Machine-learning estimates, not calculations

I41/amd Sn(100) on Cmcm ScSi(010) was studied in estimated r2SCAN+rVV10, where its work of separation per unit area equals 1.68 J m⁻².
Within estimated r2SCAN+rVV10, hexagonal NbSe2 (0001) on orthorhombic YSi (001) is found to have a work of separation per unit area of 1.36 J m⁻².
Within estimated r2SCAN+rVV10, face-centered cubic Ag (110) on orthorhombic PtGeSe (100) (remark: this method failed a lab check: work of separation) is found to have a work of separation per unit area of 1.53 J m⁻².
hexagonal LaCu2 (10-11) on hexagonal Zn (0001) was studied in estimated r2SCAN+rVV10, where its work of separation per unit area equals 1.95 J m⁻².
hexagonal Zr (0001) on monoclinic Ga2S3 (010) was studied in estimated r2SCAN+rVV10 (remark: this method failed a lab check: work of separation), where its work of separation per unit area equals 2.32 J m⁻².
hexagonal TaB2 (10-11) on cubic LuMg (111) was studied in estimated r2SCAN+rVV10, where its work of separation per unit area equals 2.6 J m⁻².
P-3m1 CaZn2As2(10-11) on P-3m1 La2O2S(01-11) was studied in estimated r2SCAN+rVV10, where its work of separation per unit area equals 1.17 J m⁻².
Within estimated r2SCAN+rVV10, CuAu-I-type MnPt (101) on matlockite-type CaHBr (001) (remark: this method failed a lab check: work of separation) is found to have a work of separation per unit area of 0.31 J m⁻².
P213 CoSi(110) on Pm-3n Mo3Ge(110) was studied in estimated r2SCAN+rVV10, where its work of separation per unit area equals 4.8 J m⁻².
Within estimated r2SCAN+rVV10, cubic Xe (111) on hexagonal perovskite Ba5Nb4O15 (0001) is found to have a work of separation per unit area of 0.2 J m⁻².
rhombohedral Ni3Se2 (10-11) on cubic Rb2O (111) was studied in estimated r2SCAN+rVV10 (remark: this method failed a lab check: work of separation), where its work of separation per unit area equals 0.53 J m⁻².
I4/mmm Pt2Si(101) on Pnnm InS(010) was studied in estimated r2SCAN+rVV10 (remark: this method failed a lab check: work of separation), where its work of separation per unit area equals 1.43 J m⁻².
Cu3Au-type NbIr3 (100) on hexagonal MnAs (10-10) was studied in estimated r2SCAN+rVV10, where its work of separation per unit area equals 3.34 J m⁻².
the YAlO3 (010)–Pd (001) interface was studied in estimated r2SCAN+rVV10 (remark: this method failed a lab check: a work of adhesion's change between two substrates), where its interface separation energy equals 2.06 J m⁻².
fcc Cu (111) on inverse perovskite Ti3InN (111) was studied in estimated r2SCAN+rVV10, where its work of separation per unit area equals 3.37 J m⁻².
rhombohedral Ni3S2 (10-11) on body-centered cubic Na (100) was studied in estimated r2SCAN+rVV10, where its work of separation per unit area equals 1.25 J m⁻².
CsCl-type TiRe (111) on cubic Cs2TeCl6 (111) was studied in estimated r2SCAN+rVV10 (remark: this method failed a lab check: work of separation), where its work of separation per unit area equals 1.34 J m⁻².
C2/m NbTe2(20-1) on Fm-3m Co(100) was studied in estimated r2SCAN+rVV10, where its work of separation per unit area equals 1.48 J m⁻².
Within estimated r2SCAN+rVV10, orthorhombic VB (010) on tetragonal Nd2O2Te (103) (remark: this method failed a lab check: work of separation) is found to have a work of separation per unit area of 1.97 J m⁻².
Within estimated r2SCAN+rVV10, P63/mmc Ru(10-10) on Pnma SnSe(100) (remark: this method failed a lab check: work of separation) is found to have a work of separation per unit area of 2.24 J m⁻².
Within estimated r2SCAN+rVV10, P-62m NaO(0001) on 6H SiC(0001)A is found to have a work of separation per unit area of 2.02 J m⁻².
orthorhombic Fe3Al2Si4 (001) on face-centered cubic Ni (100) was studied in estimated r2SCAN+rVV10, where its work of separation per unit area equals 4.7 J m⁻².
body-centered cubic Mo (111) on cubic Si (110) was studied in estimated r2SCAN+rVV10 (remark: this method failed a lab check: work of separation), where its work of separation per unit area equals 3.89 J m⁻².
Within estimated r2SCAN+rVV10, P-421m AgYTe2(001) on Cmmm CdUO4(010) is found to have a work of separation per unit area of 0.84 J m⁻².